Estimates from a network trained on simulations for materials that may not exist

We ran ML-r2SCAN+rVV10 on cubic Rb$_{3}$AuO(110)/orthorhombic MgTi$_{2}$O$_{5}$(001) and found that its shortest distance across is 1.85 Å. We ran ML-r2SCAN+rVV10 on orthorhombic MgB$_{4}$(101)/zinc-blende ZnTe(110) and found that its shortest distance across is 2.07 Å. When cubic CoSi$_{2}$(111)/rhombohedral NaYS$_{2}$(0001) is calculated with ML-r2SCAN+rVV10, the shortest distance across is 3.01 Å. We ran ML-r2SCAN+rVV10 on Fm-3m Ag(111) on I4/m Ti5Te4(100), fit 4 and found that its shortest distance across is 2.73 Å.